Estimated by a model fitted to DFT

| crystal | method | work of separation [J/m²] |
|---|---|---|
| cubic MgAg(110) deposited on hexagonal Be(101̄1) | ML-estimated r2SCAN+rVV10 | 2.09 |